Machine-learning estimates, not calculations

Within surrogate r2SCAN+rVV10, a film of PrPt$_2$ (110) [Fd$\bar{3}$m] on Ca$_3$AsN (100) [Pnma] (remark: this method failed a lab check: work of separation) is found to have a work of separation W$_{sep}$ of 1.9 J/m².
Within surrogate r2SCAN+rVV10, a film of LiZn (111) [Fd$\bar{3}$m] on IrSi (010) [Pnma] is found to have a work of separation W$_{sep}$ of 2.5 J/m².
Within surrogate r2SCAN+rVV10, Pd (111) on a ScPO$_4$ (100) substrate (remark: this method failed a lab check: a work of adhesion's change between two substrates) is found to have a work of separation W$_{sep}$ of 0.8 J/m².
Within surrogate r2SCAN+rVV10, a film of BaZnOS (001) [Cmcm] on Li$_3$P (10$\bar{1}$0) [P6$_3$/mmc] is found to have a work of separation W$_{sep}$ of 0.4 J/m².
Pbcn FeAl3Si2(100) on Pa-3 RuTe2(100) was studied in surrogate r2SCAN+rVV10 (remark: this method failed a lab check: work of separation), where its work of separation W$_{sep}$ equals 1.4 J/m².
Im-3m Mo(100) on P-1 In4Sn3O12(01-1) was studied in surrogate r2SCAN+rVV10 (remark: this method failed a lab check: work of separation), where its work of separation W$_{sep}$ equals 3.2 J/m².
Within surrogate r2SCAN+rVV10, a film of TaIr$_3$ (100) [Pm$\bar{3}$m] on BeSe (110) [F$\bar{4}$3m] (remark: this method failed a lab check: work of separation) is found to have a work of separation W$_{sep}$ of 2.1 J/m².
Rh(111) on Ta-ended TaN(10−12) (tungsten carbide structure) was studied in surrogate r2SCAN+rVV10 (remark: this method has passed no lab check, and failed one on pairs that react), where its work of separation W$_{sep}$ equals 5.2 J/m².
a film of ZnGa$_2$Te$_4$ (100) [I$\bar{4}$] on PbZrO$_3$ (001) [Pbam] was studied in surrogate r2SCAN+rVV10, where its work of separation W$_{sep}$ equals 0.4 J/m².
Within surrogate r2SCAN+rVV10, a film of Mo (111) [Im$\bar{3}$m] on BaTiF$_6$ (10$\bar{1}$0) [R$\bar{3}$m] (remark: this method failed a lab check: work of separation) is found to have a work of separation W$_{sep}$ of 0.7 J/m².
a film of CoSn (0001) [P6/mmm] on Mo$_2$C (010) [Pbcn] was studied in surrogate r2SCAN+rVV10, where its work of separation W$_{sep}$ equals 4.6 J/m².
a film of Sn (100) [I4$_1$/amd] on PrMg (110) [Pm$\bar{3}$m] was studied in surrogate r2SCAN+rVV10, where its work of separation W$_{sep}$ equals 1.9 J/m².
a film of CdTe (100) [F$\bar{4}$3m] on CuAlO$_2$ (01$\bar{1}$2) [R$\bar{3}$m] was studied in surrogate r2SCAN+rVV10, where its work of separation W$_{sep}$ equals 0.4 J/m².
Within surrogate r2SCAN+rVV10, a film of W$_2$C (101) [Pbcn] on Ba$_2$NF (0001) [R$\bar{3}$m] (remark: this method failed a lab check: work of separation) is found to have a work of separation W$_{sep}$ of 1.4 J/m².
a film of RuO$_2$ (100) [P4$_2$/mnm] on CsN$_3$ (112) [I4/mcm] was studied in surrogate r2SCAN+rVV10 (remark: this method failed a lab check: work of separation), where its work of separation W$_{sep}$ equals 1 J/m².
a Cu2ZnGeS4(001) (I-42m)/NdN(100) (Fm-3m) junction was studied in surrogate r2SCAN+rVV10, where its work of separation W$_{sep}$ equals 1.4 J/m².
Within surrogate r2SCAN+rVV10, a BaSnF6(10-10) (R-3)/CaMoO4(001) (I41/a) junction is found to have a work of separation W$_{sep}$ of 0.6 J/m².
a film of AlTi$_4$N$_3$ (0001) [P6$_3$/mmc] on Sr$_4$P$_2$O (001) [I4/mmm] was studied in surrogate r2SCAN+rVV10 (remark: this method failed a lab check: work of separation), where its work of separation W$_{sep}$ equals 1.4 J/m².
Within surrogate r2SCAN+rVV10, a film of ScTaO$_4$ (010) [P2/c] on NdAlO$_3$ (0001) [R$\bar{3}$c] is found to have a work of separation W$_{sep}$ of 1.9 J/m².
a film of YB$_4$ (100) [P4/mbm] on V (100) [Im$\bar{3}$m] was studied in surrogate r2SCAN+rVV10, where its work of separation W$_{sep}$ equals 3.2 J/m².
P63/mmc MoSe2(0001) on R-3 CrGeTe3(0001) was studied in surrogate r2SCAN+rVV10, where its work of separation W$_{sep}$ equals 0.3 J/m².
a film of Co$_2$MnSn (110) [Fm$\bar{3}$m] on NbGa$_3$ (101) [I4/mmm] was studied in surrogate r2SCAN+rVV10, where its work of separation W$_{sep}$ equals 3.1 J/m².
Within surrogate r2SCAN+rVV10, a film of Ti$_5$Si$_3$ (10$\bar{1}$1) [P6$_3$/mcm] on Na (110) [Im$\bar{3}$m] is found to have a work of separation W$_{sep}$ of 1.1 J/m².
a film of Nb$_2$C (100) [Pnma] on ZnSiN$_2$ (120) [Pna2$_1$] was studied in surrogate r2SCAN+rVV10 (remark: this method failed a lab check: work of separation), where its work of separation W$_{sep}$ equals 3.7 J/m².